Estimates, from a fitted model

# ML-estimated hardness [GPa]; ML-estimated coefficient of thermal conductivity [W/(m K)]
NiCo₂TlTbS₆ | 3.14 1.5
ScTe₂ | 1.88 14
MoZrHfC₃ | 21.1 15
NiZrS₃ | 3.31 3.0
Sc2MnBPd5 | 5.4 16
Ta0.56W0.44C | 16.0 29
Mn3Sm2 | 3.40 2.4
Hf0.53Nb0.47B2 [P6/mmm] | 19.0 100